Tl3RbSiS7 [#2] by ML-r2SCAN and HSE06 -> electronic permittivity 5.53
In2GaF5 [#15] by ML-HSE06 -> electronic permittivity 3.62
Sr3ZnON2 [#123] by ML-r²SCAN -> electronic permittivity 4.96
Ba2PbGeO6 [#12] by ML-r²SCAN -> electronic permittivity by r2SCAN 5.78
Hf2ON2 [Cmce] by ML-r²SCAN -> electronic permittivity 5.84
Cs2RbYH5F [#12] by ML-r²SCAN -> electronic permittivity 2.91
SrHfGe2O7 [#65] by ML-HSE06 -> electronic permittivity 3.68
Ag2CdSnTe4 [#7] by ML-r²SCAN -> electronic permittivity by r2SCAN 10.5
Sr5TiCN6 [#2] by ML-r²SCAN -> electronic permittivity 5.07
CaY2S4 [#62] by ML-r²SCAN -> electronic permittivity by r2SCAN 5.57
CH4N3K [#62] by ML-HSE06 -> electronic permittivity 2.74
RbBaTiTaO6 [#156] by ML-r²SCAN -> electronic permittivity 4.96
Ca2PtIrO6 [C2/m] by ML-r2SCAN and HSE06 -> electronic permittivity 7.20
Hg2PS3F [#147] by ML-HSE06 -> electronic permittivity 5.61
KHf3AgSeF18 [#4] by ML-r²SCAN -> electronic permittivity 2.21
NH4BAsO4F [#9] by ML-HSE06 -> electronic permittivity 2.45
K2Mg2TeO6 [#12] by ML-r²SCAN -> electronic permittivity by r2SCAN 2.82
LaY15O24 [#5] by ML-HSE06 -> electronic permittivity 3.57
Ga3Sc13O24 [#5] by ML-HSE06 -> electronic permittivity 3.82
Ba3Sr3Lu4S2O18 [P-1] by ML-HSE06 -> electronic permittivity 3.58
gadolinium orthosilicate (Gd2SiO5) [#62] by ML-HSE06, on the structure from r2SCAN+U -> electronic permittivity 3.53
Y2TaO4(PO4) [#119] by ML-r²SCAN -> electronic permittivity by r2SCAN 3.40
Ge2SeS2 [P21/c] by ML-r2SCAN and r2SCAN+rVV10 -> electronic permittivity 6.41
ruthenium tetraphosphide (RuP4) [#15] by ML-HSE06 -> electronic permittivity 13.9